Surrogate-model predictions

indium phosphide, Sb-on-In substitution neighboring a Zr-on-In substitution / ML-estimated HSE06 / binding energy (positive if they attract) (Sb_In(+1) + Zr_In(+1) → Sb_In–Zr_In(+2)): -0.24 eV
baddeleyite-type hafnium oxide, Sn-on-Hf substitution neighboring H at an interstitial site / estimated HSE06 / binding energy (positive if they attract) (Sn_Hf(0) + H_i(+1) → Sn_Hf–H_i(+1)): 0.1 eV
silicon, Si vacancy neighboring Cu at an interstitial site / ML-estimated HSE06 / binding energy (positive if they attract) (v_Si(0) + Cu_i(+1) → v_Si–Cu_i(+1)): 1.22 eV
4H-silicon carbide, Al-on-Si substitution neighboring a Cl-on-C substitution / ML-estimated HSE06 / binding energy (positive if they attract) (Al_Si(-1) + Cl_C(+3) → Al_Si–Cl_C(+2)): 2.08 eV